a-La0.74B0.26O0.72N0.52 by ML-r²SCAN+rVV10 (remark: a learned potential made the glass) → Young's modulus (Y) 71 GPa
a-Nb2O5-La2O3 (molar ratio 51:49) by ML-r²SCAN+rVV10 (remark: a learned potential made the glass) → Young's modulus (Y) 76 GPa
amorphous GeO2-doped SiO2 (2 mol% GeO2) by ML-r²SCAN+rVV10 (remark: a learned potential made the glass) → Young's modulus (Y) 67 GPa
a-HfO2-P2O5-Ta2O5 (molar ratio 87.6:6.7:5.6) by ML-r²SCAN+rVV10 (remark: a learned potential made the glass) → Young's modulus (Y) 125 GPa